Estimates for ideal, clean interfaces

{"formula": "LaMg2(111) (Fd-3m) grown on BaCO3(001) (Pnma)", "xc": "ML-estimated r²SCAN+rVV10", "remark": "this method failed a lab check: work of separation", "work of separation (WoS) [J/m2]": 0.87}
{"formula": "Cmcm TaB(010) on P63/mmc ZrNi3(10-10)", "xc": "ML-estimated r²SCAN+rVV10", "work of separation (WoS) [J/m2]": 5.38}
{"formula": "NbRu(111) (P4/mmm) grown on LaPd3(111) (Pm-3m)", "xc": "ML-estimated r²SCAN+rVV10", "work of separation (WoS) [J/m2]": 3.32}
{"formula": "BaZrO3(100) (Pm-3m) grown on ZrCl2(0001) (R3m)", "xc": "ML-estimated r²SCAN+rVV10", "work of separation (WoS) [J/m2]": 0.31}
{"formula": "Pbca PdSe2(001) on Fm-3m NaCl(100)", "xc": "ML-estimated r²SCAN+rVV10", "work of separation (WoS) [J/m2]": 0.23}
{"formula": "BaO(100) (Fm-3m) grown on CaH2(011) (Pnma)", "xc": "ML-estimated r²SCAN+rVV10", "work of separation (WoS) [J/m2]": 0.72}
{"formula": "NbN(10-10) (P-6m2) grown on Zr2Ni(211) (I4/mcm)", "xc": "ML-estimated r²SCAN+rVV10", "work of separation (WoS) [J/m2]": 4.08}
{"formula": "Y2BiO2(001) (I4/mmm) grown on Ba2In2O5(100) (Ima2)", "xc": "ML-estimated r²SCAN+rVV10", "remark": "this method failed a lab check: work of separation", "work of separation (WoS) [J/m2]": 3.33}
{"formula": "C2/m TaTe2(20-1) on P63/mmc Dy(10-11)", "xc": "ML-estimated r²SCAN+rVV10", "work of separation (WoS) [J/m2]": 1.99}
{"formula": "Hf(0001) on ReB2(10−10) (rhenium diboride structure)", "xc": "ML-estimated r²SCAN+rVV10", "remark": "this method has passed no lab check, and failed one on pairs that react", "interfacial cleavage energy [J/m2]": 5.47}
{"formula": "YB4(100) (P4/mbm) grown on BN(110) (F-43m)", "xc": "ML-estimated r²SCAN+rVV10", "remark": "this method failed a lab check: work of separation", "work of separation (WoS) [J/m2]": 1.69}
{"formula": "K3As(0001) (P63/mmc) grown on MgBr2(0001) (P-3m1)", "xc": "ML-estimated r²SCAN+rVV10", "work of separation (WoS) [J/m2]": 0.21}
{"formula": "Pb(001)/PdSi(011) interface", "xc": "ML-estimated r²SCAN+rVV10", "remark": "this method has passed no lab check, and failed one on pairs that react", "interfacial cleavage energy [J/m2]": 1.35}
{"formula": "Y2C(0001) (R-3m) grown on Co2MnSn(111) (Fm-3m)", "xc": "ML-estimated r²SCAN+rVV10", "work of separation (WoS) [J/m2]": 3.57}
{"formula": "PrB6(111) (Pm-3m) grown on SrS(100) (Fm-3m)", "xc": "ML-estimated r²SCAN+rVV10", "remark": "this method failed a lab check: work of separation", "work of separation (WoS) [J/m2]": 0.53}
{"formula": "LiZn(110) (Fd-3m) grown on Hf(10-10) (P63/mmc)", "xc": "ML-estimated r²SCAN+rVV10", "work of separation (WoS) [J/m2]": 2.53}
{"formula": "CuGaO2(01-12) (R-3m) grown on NdOBr(001) (P4/nmm)", "xc": "ML-estimated r²SCAN+rVV10", "work of separation (WoS) [J/m2]": 0.38}
{"formula": "V2C(111) (Pbcn) grown on Mo5Ge3(110) (I4/mcm)", "xc": "ML-estimated r²SCAN+rVV10", "work of separation (WoS) [J/m2]": 4.34}
{"formula": "LiGa(110) (Fd-3m) grown on ThSe2(101) (Pnma)", "xc": "ML-estimated r²SCAN+rVV10", "remark": "this method failed a lab check: work of separation", "work of separation (WoS) [J/m2]": 0.91}
{"formula": "HgIn(01-12) (R-3m) grown on FeSi2(010) (Cmce)", "xc": "ML-estimated r²SCAN+rVV10", "remark": "this method failed a lab check: work of separation", "work of separation (WoS) [J/m2]": 1.71}
{"formula": "Zr2Si(101) (I4/mcm) grown on CdS(10-10) (P63mc)", "xc": "ML-estimated r²SCAN+rVV10", "remark": "this method failed a lab check: work of separation", "work of separation (WoS) [J/m2]": 1.77}
{"formula": "Ta2C(0001) (P-3m1) grown on Sr3Ti2O7(001) (I4/mmm)", "xc": "ML-estimated r²SCAN+rVV10", "remark": "this method failed a lab check: work of separation", "work of separation (WoS) [J/m2]": 1.31}
{"formula": "PdCoO2(0001) (R-3m) grown on MgTe(11-20) (P63mc)", "xc": "ML-estimated r²SCAN+rVV10", "remark": "this method failed a lab check: work of separation", "work of separation (WoS) [J/m2]": 2.1}
{"formula": "Gd2BiO2(001) (I4/mmm) grown on NiSi(001) (Pnma)", "xc": "ML-estimated r²SCAN+rVV10", "work of separation (WoS) [J/m2]": 2.52}